1. monoclinic La3Ti2N4 (space group C2/m), (101) facet: ML-r2SCAN meta-GGA work function Φ 2.5 eV